# Approximate values from a learned model for materials that may not exist

Q: What does ML-r²SCAN with spin–orbit coupling give for orthorhombic Li2NbO2(PO4) in Pna21?
A: The SOC-induced valence-band spin splitting is 0.01 meV.

Q: What does ML-r²SCAN with spin–orbit coupling give for monoclinic LiSrInTe3 in P21/m?
A: The SOC-induced valence-band spin splitting is 0.00 meV.

Task: estimate the ML-r²SCAN with spin–orbit coupling result for tetragonal Cs2SnI2Cl2 in I4/mmm.
Answer: SOC-induced valence-band spin splitting 0.00 meV

Q: What does ML-r²SCAN with spin–orbit coupling give for Cs2Pd2PtSe4 in C2?
A: The SOC-induced valence-band spin splitting is 25.84 meV.

Task: estimate the ML-r²SCAN with spin–orbit coupling result for triclinic C15H9F5P2O2 in P-1.
Answer: SOC-induced valence-band spin splitting 0.00 meV

Task: estimate the ML-r²SCAN with spin–orbit coupling result for triclinic C6H3ClF5N in P-1.
Answer: SOC-induced valence-band spin splitting 0.00 meV

Q: What does ML-r²SCAN with spin–orbit coupling give for tetragonal NaLiSnWN4 in I-4?
A: The SOC-induced valence-band spin splitting is 1.97 meV.

Q: What does ML-r²SCAN with spin–orbit coupling give for RbAgTl2I4 in R3m?
A: The SOC-induced valence-band spin splitting is 7.06 meV.

Q: What does ML-r²SCAN with spin–orbit coupling give for triclinic La3AuS6 in P-1?
A: The SOC-induced valence-band spin splitting is 0.00 meV.

Task: estimate the ML-r²SCAN with spin–orbit coupling result for monoclinic CaAl2H8 in C2/m.
Answer: SOC-induced valence-band spin splitting 0.00 meV

Q: What does ML-r²SCAN with spin–orbit coupling give for orthorhombic La2AgGaSe5 in Cmc21?
A: The SOC-induced valence-band spin splitting is 2.95 meV.

Q: What does ML-r²SCAN with spin–orbit coupling give for tetragonal AsH4TlCl4 in I41/a?
A: The SOC-induced valence-band spin splitting is 0.00 meV.

Task: estimate the ML-r²SCAN with spin–orbit coupling result for Zn7(HAsS4)4(AsS4)2 in P-1.
Answer: SOC-induced valence-band spin splitting 0.00 meV

Task: estimate the ML-r²SCAN with spin–orbit coupling result for orthorhombic SrLa2Se4 in Cmcm.
Answer: SOC-induced valence-band spin splitting 0.00 meV

Q: What does ML-r²SCAN with spin–orbit coupling give for monoclinic W2MoO2S4 in C2?
A: The SOC-induced valence-band spin splitting is 15.93 meV.

Task: estimate the ML-r²SCAN with spin–orbit coupling result for tetragonal Al2TeS4 in I4/m.
Answer: SOC-induced valence-band spin splitting 0.00 meV